{"formula": "ZnSiAsSb", "sg": "Cc, monoclinic", "xc": "ML-DFT (r2SCAN)", "ε∞": 13.3}
{"formula": "Sc5Mo2O12", "sg": "Pmn2_1, orthorhombic", "xc": "ML-hybrid DFT (HSE06)", "ε∞": 5.09}